A fitted model's guesses

Q: What does ML-r2SCAN+rVV10 give for SrCaCu3As3 (C2/m)?
A: The formation energy per atom is -0.7 eV/atom.

Task: estimate the ML-r2SCAN result for glassy Ge$_{54}$Se$_{46}$ (at.%) (remark: a learned potential made the glass).
Answer: static dielectric constant 21